Estimates from a network trained on simulations (not first-principles results):

1. HfPb₃Se₅ [P6₃mc], at 300 K: ML-r2SCAN+rVV10 κph 0.7 W/mK
2. Ba4Cd3SnO9 [Pm-3n], at 300 K: ML-r²SCAN κph 1.6 W/mK
3. Mg₂VO₃ [P-3m1], at 300 K: ML-r2SCAN+U κph 31 W/mK
4. barium chromate [I4₁/a], at 300 K: ML-r²SCAN κph 1.3 W/mK
5. apatite-type strontium chloride phosphate, at 300 K: ML-r²SCAN κph 1.2 W/mK
6. Ge3S2Se [P3m1], at 300 K: ML-r2SCAN+rVV10 κph 2.8 W/mK
7. Ba₂Sr₄H₃N₃ [R-3m], at 300 K: ML-r²SCAN κph 2.7 W/mK
8. strontium orthotitanate [Fddd], at 300 K: ML-r²SCAN κph 4 W/mK
9. Ba₂ZnSbAs [P2₁/m], at 300 K: ML-r2SCAN+rVV10 κph 1.4 W/mK
10. antimony(III) sulfide [R-3m], at 300 K: ML-r2SCAN+rVV10 κph 1.9 W/mK
11. C16H14CuO6 [P21/c], at 300 K: ML-r2SCAN+rVV10 κph 1.8 W/mK
12. EuFeO₃ [P3₁21], at 300 K: ML-r²SCAN κph 4 W/mK